Approximate values from a learned model for materials that may not exist (not simulated directly).

Calculations on the triiron silicide (110) [Fm-3m]/molybdenum trioxide (100) [Pnma] interface with ML-r²SCAN+rVV10 yield an interface dipole barrier of -1.7 eV. With ML-r2SCAN, we obtain for FrSrCaZn5P5 (space group P2_1) a r²SCAN bandgap excluding SOC of 0.8 eV. Calculations on Cu3CaFe8O16 (space group P-4m2) with ML-r²SCAN+U yield a maximum atomic magnetic moment μ_max of 4 μ_B. Calculations on Zr8CN2 (space group C2/m) with ML-r2SCAN yield a density of states at the Fermi energy of 0.60 per eV per atom. Calculations on C10H12O4S (space group P2_1) with ML-r²SCAN+rVV10 yield an electron effective mass for density of states calculations of 6 m_0. With ML-r2SCAN, we obtain for Ta2In10Fe4AgRh12 (space group R3m) a ratio of bulk modulus to shear modulus of 3.0. Calculations on CsZrBr3 (space group C2/m) with ML-r²SCAN+U+rVV10 yield a single-crystal elastic constant C33 of 40 GPa. With ML-r2SCAN, we obtain for Mo4AsPSe2S2 (space group R3m) a cohesive energy E_c including the spin-orbit interaction of 4.7 eV/atom. Calculations on ErRhRu (space group Pnma) with ML-r2SCAN yield a universal elastic anisotropy (A_U) of 0.6. Calculations on Na2MgTiS4 (space group I-4) with ML-r2SCAN yield a phonon contribution to the static permittivity of 3.3. Calculations on Ni3SnTe4 (space group R-3m) with ML-r2SCAN yield a single-crystal elastic constant C11 of 108 GPa. With ML-r2SCAN, we obtain for Sr2MnGe (space group Fm-3m) a solar-weighted absorptance of an optically thick sample of 53 %. Calculations on LaMg2Zn2 (space group Imma) with ML-r2SCAN yield a density of states at the Fermi energy of 0.6 per eV per atom. Calculations on UPS (space group I4/mmm) with ML-r2SCAN yield an abs. cross section per particle volume (small sphere in water, 700–1350 nm) of 6.5 μm²/μm³. Calculations on a neutral O-site vacancy (V_O) in RaAl(BO3)F2 (space group P-62c) (O-rich) with ML-r2SCAN yield a formation energy of the unrelaxed defect of 7 eV. Calculations on Fm-3m CoSi2(111) on P4mm BaTiO3(110), fit 3 with ML-r²SCAN+rVV10 yield an interface dipole barrier of 1.7 eV. Calculations on CoGaSO6 (space group P4_2nm) with ML-r²SCAN+U yield a maximum shear piezoelectric coefficient d of 1.5 pC/N. With ML-r2SCAN, we obtain for IrMo8Si16N32 (space group Amm2) an energetic preference for ferromagnetism over the lowest-lying alternative ordering of -4 meV per magnetic atom. Calculations on Al3Pt (space group P-6m2) with ML-r2SCAN yield an absorptive part of the interband relative permittivity at 0.5 eV of 23. Calculations on AlAs/Zn0.5Mg0.5Se on GaAs(001) with ML-HSE06+SOC yield an estimated band gap of AlAs of 2.0 eV. With ML-r2SCAN, we obtain for MgNiWO5 (space group Imm2) an energetic preference for ferromagnetism over the lowest-lying alternative ordering of -6 meV per magnetic atom. Calculations on BaNbO2N (space group Pmc21) with ML-r2SCAN yield a single-crystal elastic constant C13 of 63 GPa. Calculations on the (10-11) surface plane of Ba3(BO3)2 (space group R-3c) with ML-r2SCAN yield an estimated surface band gap of 3.3 eV. With ML-r²SCAN+rVV10, we obtain for the tantalum nitride (11-20) [P-62m]/silver chloride (100) [Fm-3m] interface a shortest nearest-neighbor distance across the interface of 2.3 Å. With ML-r²SCAN+rVV10, we obtain for Np2OCl8 (space group Immm) a gap to the next-higher conduction band in the same spin channel of 0.0 eV. With ML-r2SCAN, we obtain for a neutral Pb-site vacancy (V_Pb) in Pb2P2O7 (space group C2/m) (Pb-rich) a formation energy of the unrelaxed defect of 6 eV. Calculations on Mo2CoRh6 (space group C2/m) with ML-r2SCAN yield a Drude plasma energy (maximum over directions) of 3.7 eV. With ML-r²SCAN+U, we obtain for PuMnTeO6 (space group C2/c) a DOS effective mass m*_DOS (holes) of 4 m_0. Calculations on ordered Mg1.5Zn0.5Au3 (space group P4/mbm) with ML-r2SCAN yield an estimated energy gap including spin-orbit interaction of 0.0 eV. With ML-r²SCAN+U, we obtain for LiMn3(HSeO3)6(SeO3)2 (space group R-3) a bandgap pressure coefficient α_P of 0 meV/GPa. With ML-r²SCAN+rVV10 and r²SCAN, we obtain for Mn2SiS3 (space group Cc) a peak electromechanical coupling k² of the shear thickness mode of 3 %. With ML-r²SCAN+rVV10 with HSE06 band edges, we obtain for a Cd-on-Zn antisite (Cd_Zn) in Zn2CdSe3 (space group Cc) (in the growth that favours it most) (remark: further charges may be stable) a defect formation energy at the valence band maximum (q = 0) of 0.1 eV.